ML-r2SCAN, quasi-harmonic to first order gives Li3Cu2Ca4 (space group P3m1) a mean linear thermal expansion at 300 K by r2SCAN of 23.0 10⁻⁶/K.

ML-r2SCAN, quasi-harmonic to first order gives Sc2HfRh4Al (space group I4/mmm) a mean linear thermal expansion at 300 K by r2SCAN of 8.9 10⁻⁶/K.

ML-r2SCAN, quasi-harmonic to first order predicts that YPt7 (space group Fm-3m) has a mean linear thermal expansion at 300 K by r2SCAN of 10.3 10⁻⁶/K.

ML-r2SCAN gives CaCo₂Si₂ (space group I4/mmm) a mean linear thermal expansion at 300 K of 9.7 ppm/K.

ML-r2SCAN predicts that LaAu4Sb12 (space group Aem2) has a mean linear thermal expansion at 300 K of 13.5 ppm/K.

ML-r2SCAN, quasi-harmonic to first order gives CaMg₂Au₄Al (space group R3̄m) a mean linear thermal expansion at 300 K by r2SCAN of 18.3 10⁻⁶/K.

ML-r2SCAN predicts that RuZn3 (space group Pm-3m) has a mean linear thermal expansion at 300 K of 12.8 ppm/K.

ML-r2SCAN, quasi-harmonic to first order gives SnCo₂O₄ (space group Fd3̄m) a mean linear thermal expansion at 300 K by r2SCAN of 6.4 10⁻⁶/K.